Calculated results with some random noise added

germanium, nearest-neighbour configuration of Ga on the Ge sublattice and one N atom in place of a host Ge atom; approximate HSE06; binding energy of the 0 complex 0.76 eV
wurtzite BeO, complex of substitutional B on the Be sublattice and a H atom at an interstitial site; approximate HSE06; location of ε(0/-2) above the valence band edge 7.12 eV